Estimates for ideal, clean interfaces

* Pt (111) deposited on rhombohedral perovskite-type LaAlO3 (11−20): ML-estimated r²SCAN+rVV10 (remark: this method failed a lab check: a work of adhesion's change between two substrates) W_sep 1.3 J/m²
* rhombohedral Sb (0001)/cubic Ir (111): ML-estimated r²SCAN+rVV10 W_sep 2.1 J/m²
* I4/mmm TiAl3(101) on P4/n SrBr2(100): ML-estimated r²SCAN+rVV10 (remark: this method failed a lab check: work of separation) W_sep 0.6 J/m²
* hexagonal WS2 (0001)/SiC (111)B (F-43m): ML-estimated r²SCAN+rVV10 W_sep 0.6 J/m²
* rhombohedral LaCuO3 (11-20)/monoclinic SrNb2O6 (010): ML-estimated r²SCAN+rVV10 (remark: this method failed a lab check: work of separation) W_sep 1.9 J/m²
* Be (0001) deposited on TiO2-ended cubic perovskite-type SrTiO3 (001): ML-estimated r²SCAN+rVV10 (remark: this method failed a lab check: a work of adhesion's change between two substrates) W_sep 1.2 J/m²
* TaN (10-10) (P-6m2)/zinc-blende BeTe (100): ML-estimated r²SCAN+rVV10 (remark: this method failed a lab check: work of separation) W_sep 1.3 J/m²
* hexagonal NbN (10-10)/cubic Nb3Sn (100): ML-estimated r²SCAN+rVV10 W_sep 2.8 J/m²
* cubic CaS (100)/rhombohedral TlBiS2 (10-11): ML-estimated r²SCAN+rVV10 W_sep 0.4 J/m²
* rutile RuO2 (100)/tetragonal TiH2 (101): ML-estimated r²SCAN+rVV10 W_sep 4 J/m²
* Fm-3m NiSi2(110) on F-43m GaSb(110): ML-estimated r²SCAN+rVV10 (remark: this method failed a lab check: work of separation) W_sep 1 J/m²
* P63/mmc Sm(0001) on P21/m Ir4Si5(10-1): ML-estimated r²SCAN+rVV10 W_sep 3.6 J/m²
* C2/m Ni3Sn4(001) on Pm-3m SrZrO3(110): ML-estimated r²SCAN+rVV10 (remark: this method failed a lab check: work of separation) W_sep 1 J/m²
* monoclinic Nb2Se3 (10-1)/1T-PtTe2 (0001): ML-estimated r²SCAN+rVV10 W_sep 0.4 J/m²
* cubic Ni3Ge (111)/tetragonal MoSi2 (110): ML-estimated r²SCAN+rVV10 W_sep 4.2 J/m²
* MAX-phase Ti2GaN (10-10)/rhombohedral GeTe (11-20): ML-estimated r²SCAN+rVV10 (remark: this method failed a lab check: work of separation) W_sep 1.3 J/m²